Estimates from a network trained on simulations for known or invented materials (not calculations):

crystal, method, remark, electron barrier [eV]
a-Si0.9Dy0.1O1.95/GaN interface, ML-r²SCAN with hybrid band edges, a learned potential made the glass; this method failed a lab check; 4f levels left out, 3.8
a-Si0.9Al0.1O1.19N0.51/4H-SiC interface, ML-r²SCAN with hybrid band edges, a learned potential made the glass; this method failed a lab check, 2.3
a-N0.7Hf0.3O2.35/GaN interface, ML-r²SCAN with hybrid band edges, a learned potential made the glass; this method failed a lab check, 2.2
a-Ga0.8B0.2O1.5/single-layer WSe2 interface, ML-r²SCAN with hybrid band edges, a learned potential made the glass; this method failed a lab check, -0.3
a-Y0.6Er0.4O1.5/4H-SiC interface, ML-r²SCAN with hybrid band edges, a learned potential made the glass; this method failed a lab check; 4f levels left out, -0.1
a-Zr0.6Sn0.4O1.71N0.19/GaN interface, ML-r²SCAN with hybrid band edges, a learned potential made the glass; this method failed a lab check, 0.2
a-Al0.7Nb0.3O1.8/Si interface, ML-r²SCAN with hybrid band edges, a learned potential made the glass; this method failed a lab check, 0.7
a-Ba0.7Si0.3O1.3/GaN interface, ML-r²SCAN with hybrid band edges, a learned potential made the glass; this method failed a lab check, 1.7
a-Si0.8Ta0.2O1.53N0.38/4H-SiC interface, ML-r²SCAN with hybrid band edges, a learned potential made the glass; this method failed a lab check, 1.6
a-Y0.9Ti0.1O1.55/single-layer MoS2 interface, ML-r²SCAN with hybrid band edges, a learned potential made the glass; this method failed a lab check, 3.4
amorphous Si0.9Ti0.1O1.71N0.19 on 4H-SiC, ML-r²SCAN with hybrid band edges, a learned potential made the glass; this method failed a lab check, 1.8
amorphous Si0.8Be0.2O1.8 on 3C-SiC, ML-r²SCAN with hybrid band edges, a learned potential made the glass; this method failed a lab check, 3.7